Neural-network predictions

- amorphous Ca57Zr43: ML-r2SCAN meta-GGA (remark: a learned potential made the glass; the modulus is about 15% above a fully relaxed glass's) Young's modulus 25.4 GPa
- Sn3Te4Au4S14O5 in Pba2: ML-r2SCAN+rVV10 mean electron mass 0.67 m_e
- AgY2Se3Cl in P21/m, Y on Ag's site, in the growth that favours it most: ML-r2SCAN+rVV10 with HSE06 band edges (remark: further charges may be stable) formation energy with Fermi level in mid gap 2.13 eV
- In-doped Mo at 800 K: ML-r2SCAN meta-GGA free energy of segregation to grain boundaries -0.90 eV